- Cs2H4TeO6 (P1): ML-hybrid DFT (HSE06) predicted band gap 4.83 eV
- monoclinic Hf1 S5 Sn1 Sr1 (#11): ML-hybrid DFT (HSE06) predicted band gap 1.31 eV
- triclinic O16 Pt1 Zr7 (#1): ML-hybrid DFT (HSE06) predicted band gap 3.84 eV
- trigonal Cr4 Cs4 O24 Os3 Ta1 (#149): ML-hybrid DFT (HSE06) predicted band gap 1.52 eV
- Tl2O (P-62m): ML-hybrid DFT (HSE06) predicted band gap 0.92 eV
- HfNpTl2O6 (P213): ML-G0W0 with spin-orbit coupling predicted band gap 3.14 eV
- orthorhombic Cu3 Li1 S2 (#72): ML-hybrid DFT (HSE06) predicted band gap 2.17 eV
- trigonal Mg2 S4 Sc2 Te1 (#164): ML-DD-RSH-CAM with spin-orbit coupling predicted band gap 1.10 eV
- Mg3SiSe4 (P-43m): ML-HSE06 with spin-orbit coupling predicted band gap 1.66 eV
- Fr2Mn2Sb3 (P21/c): ML-hybrid DFT (HSE06) predicted band gap 0.07 eV
- monoclinic O12 P3 Sb1 V2 (#15): ML-hybrid DFT (HSE06) predicted band gap 2.89 eV
- monoclinic La1 Lu2 Pb1 Sb1 Se6 (#10): ML-hybrid DFT (HSE06) predicted band gap 1.41 eV
- Sr2BN2Cl (Pnma): ML-hybrid DFT (HSE06) predicted band gap 3.93 eV
- monoclinic C<sub>4</sub>H<sub>8</sub>CaO<sub>10</sub>P<sub>2</sub> (#13): ML-hybrid DFT (HSE06) predicted band gap 6.52 eV
- BaCd4Se2S3 (P-4m2): ML-hybrid DFT (HSE06) predicted band gap 1.97 eV
- In10Fe6CoSn6Pt (Cm): ML-hybrid DFT (HSE06) predicted band gap 0.00 eV
- trigonal F9 Mg2 Pb1 Rb3 (#164): ML-hybrid DFT (HSE06) predicted band gap 6.62 eV
- triclinic Be2 Hg2 Mn1 O4 Se1 (#2): ML-evGW0 predicted band gap 1.16 eV
- monoclinic Ac3 La1 Li2 Na6 Se12 (#4): ML-hybrid DFT (HSE06) predicted band gap 1.65 eV
- Sc2MoP2O11 (Pnma): ML-hybrid DFT (HSE06) predicted band gap 4.55 eV
- monoclinic Cl6 Fe2 Ni1 (#15): ML-hybrid DFT (HSE06) predicted band gap 3.36 eV
- orthorhombic Ba2 Sc1 Se5 Te1 (#36): ML-hybrid DFT (HSE06) predicted band gap 0.00 eV
- triclinic Cr7 Cs24 O28 S1 (#1): ML-hybrid DFT (HSE06) predicted band gap 2.05 eV
- trigonal H1 I1 Na1 P1 (#156): ML-hybrid DFT (HSE06) predicted band gap 3.19 eV